These calculated values have been blurred a little, so none is exact

compound & case & method & remark & result \\
\hline
α-Al2O3 & C on Al's site next to interstitial O & approximate HSE06 & the host may rearrange around C_Al–O_i(+3) & energy of the +3/+2 transition above the valence band top 1.1 eV \\
β-Si3N4 & Mg_Si-O_i complex & approximate HSE06 & Mg_Si–O_i(+1) can rearrange into a lower defect; Mg_Si–O_i(0) can rearrange into a lower defect; Mg_Si–O_i can rearrange into a lower defect & transition level for +1/0 relative to the VBM 0.3 eV \\